formula  symmetry  system  theory  remark  acceptor ionization energy (0/−1) [eV]
Hf2In4Te2S7  C2  Te vacancy  ML-HSE06 hybrid DFT  further charges may be stable  1.05
Ba2Si3O8  P21, monoclinic  O-site N  ML-r2SCAN with HSE06 band edges  further charges may be stable  2.20
ZnBa2As2S6  P21, monoclinic  As vacancy  ML-r2SCAN+rVV10 with HSE06 band edges  further charges may be stable  1.33
SrTe2O5  P21/c, monoclinic  Te vacancy  ML-r2SCAN with HSE06 band edges  further charges may be stable  2.11